Estimates for ideal, clean interfaces

Crystal; Method; Remark; Work of separation W_sep [J/m^2]
Pb(001) in contact with thortveitite-structured Sc2Si2O7(110); surrogate r2SCAN+rVV10; this method failed a lab check: a work of adhesion's change between two substrates; 0.3
Bi2Se3(0001)/Mg3BN3(10-12); surrogate r2SCAN+rVV10; -; 1
TbMg(110)/Sr4As2O(001); surrogate r2SCAN+rVV10; this method failed a lab check: work of separation; 0.8
Mg2PN3(100)/MgO2H2(0001); surrogate r2SCAN+rVV10; -; 1.2
UO3(110)/Sb2Se3(101); surrogate r2SCAN+rVV10; -; 0.4
Ru2B3(10-11)/TbTe(100); surrogate r2SCAN+rVV10; -; 2.2
P6/mmm LaCu2(0001) on Pmc21 ScAlN2(100) [wurtzite (11-20)]; surrogate r2SCAN+rVV10; this method failed a lab check: work of separation; 1.8
Ni3C(11-23)/Ti2O(0001); surrogate r2SCAN+rVV10; -; 6.1
PtSe2(0001)/HfC(100); surrogate r2SCAN+rVV10; -; 0.9
Pna21 ZnCl2(010) on Pm-3m Na3OCl(110); surrogate r2SCAN+rVV10; -; 1.2
P-6m2 LiPd(10-10) on P-6m2 NbN(10-12); surrogate r2SCAN+rVV10; -; 3.3
TiB(001)/AgCu2PS4(010); surrogate r2SCAN+rVV10; this method failed a lab check: work of separation; 2.5
LiTl(110)/CaMg2Bi2(10-11); surrogate r2SCAN+rVV10; this method failed a lab check: work of separation; 0.7
Ca(111) in contact with V-terminated cubic perovskite-structured SrVO3(001); surrogate r2SCAN+rVV10; this method has passed no lab check, and failed one on pairs that react; 2.7
W2C(010)/rhombohedral LaAlO3(10-11); surrogate r2SCAN+rVV10; this method failed a lab check: work of separation; 2.3
hexagonal GaN(11-20)/SrWO4(001); surrogate r2SCAN+rVV10; -; 1.5
Pm-3m LiTl(110) on I-42d CuInSe2(101); surrogate r2SCAN+rVV10; this method failed a lab check: work of separation; 1.1
rhombohedral GeTe(11-20)/Li3NbO4(110); surrogate r2SCAN+rVV10; -; 0.5
Cu2ZnSiTe4(110)/RbNdS2(10-14); surrogate r2SCAN+rVV10; -; 0.5
YbHg(111)/Ir3Ge7(110); surrogate r2SCAN+rVV10; -; 2.2
Pm-3m TmTl(111) on P63/mcm Nb5N6(0001); surrogate r2SCAN+rVV10; -; 3
Pd5B2(100)/DyH2(110); surrogate r2SCAN+rVV10; -; 2.9
CuBS2(101)/Dy2O3(110); surrogate r2SCAN+rVV10; -; 1.3
Sc3InN(110)/Cu3Au(110); surrogate r2SCAN+rVV10; -; 2.9
Be(0001)/YCuS2(100); surrogate r2SCAN+rVV10; this method failed a lab check: work of separation; 1
Nb4O5(101)/Sn(110); surrogate r2SCAN+rVV10; -; 1.9
NbO(110)/CaCl2(110); surrogate r2SCAN+rVV10; this method failed a lab check: work of separation; 0.9
Pm-3m TmAu(111) on Fm-3m TbN(100); surrogate r2SCAN+rVV10; this method failed a lab check: work of separation; 1.9
PdHg(101)/Cu(100); surrogate r2SCAN+rVV10; -; 2.8
YNi2(111)/Hf3AlN(001); surrogate r2SCAN+rVV10; -; 3
Al(111)/As2Se3(010); surrogate r2SCAN+rVV10; this method failed a lab check: work of separation; 0.4
Nb(100)/Ti5Se4(100); surrogate r2SCAN+rVV10; -; 2.3